Estimates from a network trained on simulations for materials that may not exist.

Calculations on LaAuZnMo2 (space group #119) with ML-r²SCAN yield an elastic constant C66 of 37.8 GPa.
With ML-r²SCAN, we obtain for lanthanum disilicate (space group #2) an elastic constant C66 of 48.6 GPa.
With ML-r²SCAN, we obtain for Ba3Sr5Ca6Ga3 (space group #15) an elastic constant C66 of 10.3 GPa.
Calculations on Pd2Ru2Ga3 (space group #12) with ML-r²SCAN yield an elastic constant C66 of 87.5 GPa.
Calculations on Li3Mg2Si4W3O22 (space group #1) with ML-r²SCAN yield an elastic constant C66 of 45.7 GPa.
With ML-r²SCAN+rVV10, we obtain for CoBi (space group #51) an elastic constant C66 of 29.2 GPa.
With ML-r²SCAN, we obtain for Y4ScZnIn16 (space group #123) an elastic constant C66 of 26.7 GPa.
Calculations on Y5TiP6 (space group #12) with ML-r²SCAN yield an elastic constant C66 of 67.1 GPa.
Calculations on HfCe2TaN4 (space group P2/m) with ML-r²SCAN yield an elastic constant C66 of 136.4 GPa.
With ML-r²SCAN, we obtain for Cu5O2(PO4)2 (space group #2) an elastic constant C66 of 45.6 GPa.
Calculations on NbTi3H4 (space group #38) with ML-r²SCAN yield an elastic constant C66 of 75.5 GPa.
With ML-r²SCAN, we obtain for FeCo6Cu (space group #123) an elastic constant C66 of 121.7 GPa.
Calculations on Pd5ZnSe (space group #123) with ML-r²SCAN yield an elastic constant C66 of 68.5 GPa.
With ML-r²SCAN+rVV10 and r²SCAN, we obtain for La2VGa2Se8 (space group Aea2) an elastic constant C66 of 23.3 GPa.
With ML-r²SCAN, we obtain for Sc4AuRh3 (space group P4/mmm) an elastic constant C66 of 47.5 GPa.
With ML-r²SCAN, we obtain for MgPt3Cu2 (space group #65) an elastic constant C66 of 82.5 GPa.
With ML-r²SCAN, we obtain for zirconyl oxalate (space group #62) an elastic constant C66 of 32.1 GPa.
Calculations on Ca2Pd3NpS6 (space group #69) with ML-r²SCAN yield an elastic constant C66 of 18.8 GPa.
Calculations on RaHfGe2O7 (space group C2) with ML-r²SCAN yield an elastic constant C66 of 43.1 GPa.
Calculations on Ag2AuZn2 (space group #12) with ML-r²SCAN yield an elastic constant C66 of 45.7 GPa.
With ML-r²SCAN, we obtain for SrPd5Ge2 (space group Immm) an elastic constant C66 of 46.2 GPa.
Calculations on Ca2MgPtZr3Ge2 (space group Amm2) with ML-r²SCAN yield an elastic constant C66 of 61.3 GPa.
Calculations on BaMg3(P2O7)2 (space group #14) with ML-r²SCAN yield an elastic constant C66 of 55.3 GPa.
Calculations on YSc2GeC (space group #123) with ML-r²SCAN yield an elastic constant C66 of 77.8 GPa.